Machine-learning estimates, not calculations

| crystal | functional | remark | interfacial work of separation [J m-2] |
|---|---|---|---|
| hexagonal tantalum disulfide (0001)/orthorhombic platinum digermanide (110) | ML-estimated r²SCAN+rVV10 | - | 0.67 |
| tetragonal NbIr(101)/cubic potassium telluride (110) | ML-estimated r²SCAN+rVV10 | this method failed a lab check: work of separation | 1 |
| cubic TiRe(111)/hexagonal terbium(0001) | ML-estimated r²SCAN+rVV10 | - | 4.11 |
| hexagonal titanium(10-10)/hexagonal zirconium monotelluride (11-20) | ML-estimated r²SCAN+rVV10 | - | 2.71 |
| Pm-3n V3Si(100) on Pa-3 RuTe2(100) | ML-estimated r²SCAN+rVV10 | this method failed a lab check: work of separation | 2.77 |
| cubic Cu15Si4(100)/cubic LaPb3(100) | ML-estimated r²SCAN+rVV10 | - | 2.05 |
| cubic bismuth germanate (110)/cubic lead sulfide (110) | ML-estimated r²SCAN+rVV10 | - | 0.81 |
| cubic scandium trialuminide (100)/tetragonal trinickel phosphide (110) | ML-estimated r²SCAN+rVV10 | - | 3.05 |
| hexagonal ruthenium(0001)/cubic strontium fluoride (111) | ML-estimated r²SCAN+rVV10 | this method failed a lab check: work of separation | 0.58 |
| Pm-3m YbIn(110) on Fm-3m Rb2PbCl6(110) | ML-estimated r²SCAN+rVV10 | this method failed a lab check: work of separation | 2.37 |
| cubic ErMg(110)/orthorhombic Ta5B6(010) | ML-estimated r²SCAN+rVV10 | - | 3.75 |
| tetragonal zirconium trialuminide (001)/hexagonal yttrium diboride (11-20) | ML-estimated r²SCAN+rVV10 | - | 2.71 |
| orthorhombic BaAg2(112)/monoclinic CuAl(11-2) | ML-estimated r²SCAN+rVV10 | - | 1.89 |
| P-421c Pd4Se(100) on I4/mmm ZrH2(101) | ML-estimated r²SCAN+rVV10 | - | 3.13 |
| orthorhombic iridium monosilicide (010)/orthorhombic YGe(001) | ML-estimated r²SCAN+rVV10 | - | 2.59 |
| tetragonal Sr4As2O(101)/tetragonal tin dioxide (101) | ML-estimated r²SCAN+rVV10 | - | 1.76 |
| tetragonal Hf5Te4(110)/cubic thorium monoselenide (100) | ML-estimated r²SCAN+rVV10 | - | 0.85 |
| cubic tantalum(110)/hexagonal gallium nitride (11-20) | ML-estimated r²SCAN+rVV10 | this method failed a lab check: work of separation | 3.22 |
| cubic PtIn2(110)/silicon carbide (110) [F-43m] | ML-estimated r²SCAN+rVV10 | this method failed a lab check: work of separation | 2.33 |
| Fm-3m ScS(100) on Fm-3m TiC(100) | ML-estimated r²SCAN+rVV10 | - | 1.32 |
| cubic HfMo2(110)/tetragonal Ir3Si(001) | ML-estimated r²SCAN+rVV10 | - | 6.05 |
| cubic silver oxide (110)/tetragonal lanthanum fluorosulfide (001) | ML-estimated r²SCAN+rVV10 | - | 1.16 |
| cubic ruthenium aluminide (100)/tetragonal magnesium germanium phosphide (101) | ML-estimated r²SCAN+rVV10 | this method failed a lab check: work of separation | 4.48 |
| hexagonal zinc(0001)/hexagonal La10Si8O3(10-10) | ML-estimated r²SCAN+rVV10 | - | 1.68 |
| hexagonal Al5C3N(0001)/rhombohedral KLaO2(0001) | ML-estimated r²SCAN+rVV10 | - | 0.28 |
| cubic SmRh(111)/hexagonal tungsten carbide (10-11) | ML-estimated r²SCAN+rVV10 | - | 3.69 |
| cubic PdGa(110)/tetragonal RuIn3(001) | ML-estimated r²SCAN+rVV10 | this method failed a lab check: work of separation | 2.44 |
| P-31c Ti6O(0001) on Pm-3m LaPd3(111) | ML-estimated r²SCAN+rVV10 | - | 3.73 |
| orthorhombic SrSi6N8(010)/rhombohedral tellurium trioxide (01-12) | ML-estimated r²SCAN+rVV10 | - | 3.91 |
| tetragonal Zr3Te(110)/cubic NbIr3(110) | ML-estimated r²SCAN+rVV10 | - | 6.18 |
| cubic vanadium(110)/cubic aluminum(111) | ML-estimated r²SCAN+rVV10 | - | 4.24 |
| hexagonal Ti2GaN(0001)/cubic zinc selenide (110) | ML-estimated r²SCAN+rVV10 | this method failed a lab check: work of separation | 2.66 |